Surrogate-model predictions

[ML-predicted HSE06] zinc-blende GaAs, In on Ga's site next to W on Ga's site (remark: shallow levels aren't counted): ε(+1/0) − E_V = 1.01 eV
[ML-HSE06] alpha-Al2O3 (R-3c), nearest-neighbor pair of a Mn_i interstitial and an As_O substitution (remark: shallow levels aren't counted): +4/+3 level, VBM-referenced = 1.16 eV
[ML-estimated HSE06] rutile TiO2, Ga dopant on a Ti site adjacent to a vanadium interstitial defect: Eb for Ga_{Ti} (q = -1) + vanadium_{i} (q = 0) → (Ga_{Ti}–vanadium_{i}) (q = -1) (> 0 is attractive) = 0.28 eV
[ML-r2SCAN] ZrO2 (P42/nmc), N_O–V_O complex, q = -1, tetragonal: migration barrier = 2.38 eV
[ML-predicted HSE06] alpha-quartz SiO2 (P3221), Cd substituting for Si paired with Nb at a Si site: binding energy (positive if they attract) (Cd_Si(0) + Nb_Si(+1) → Cd_Si–Nb_Si(+1)) = 0.99 eV
[ML-predicted r2SCAN] β-Ga2O3, Mn_Ga-V_Ga pair [-3]: migration barrier = 2.07 eV
[ML-predicted HSE06] Si2N2O (Cmc21), first-neighbour pair formed by the Cl-on-O substitution and a vacancy left by a missing N atom: binding energy (positive if they attract) (Cl_O(-1) + v_N(-1) → Cl_O–v_N(-2)) = 0.52 eV
[ML-HSE06] wurtzite AlN, one Co atom in an interstitial position as a nearest neighbour of interstitial Na (remark: shallow levels aren't counted): thermodynamic charge transition level (+3/+2) from the valence band = 1.07 eV
[ML-HSE06 hybrid DFT] 4H-SiC (P63mc), Te on Si's site next to vanadium (V, which isn't a vacancy) on Si's site: binding energy of the complex (Fermi level in the middle of the gap, energy cost of separating the pair) = 0.72 eV
[ML-predicted HSE06] wurtzite GaN, As_N-Y_Ga pair: binding energy (positive if they attract) (As_N(+1) + Y_Ga(0) → As_N–Y_Ga(+1)) = -0.16 eV
[ML-predicted HSE06] monoclinic HfO2, N on O's site next to Sn on Hf's site: complex binding energy, N_O(-1) + Sn_Hf(0) → N_O–Sn_Hf(-1) = 0.3 eV
[surrogate HSE06] bulk 2H-MoS2, first-neighbour pair formed by the Al_Mo substitutional defect and a vacant S site (remark: shallow levels aren't counted): transition level above valence band (-1/-2) = 0.46 eV